| Formula | Functional | Band offset VBM(CsCuO) − VBM(SrZn2P2) [eV] |
|---|---|---|
| CsCuO(100)/SrZn2P2(0001) heterojunction | ML-r2SCAN+rVV10 with HSE06 band edges | -0.46 |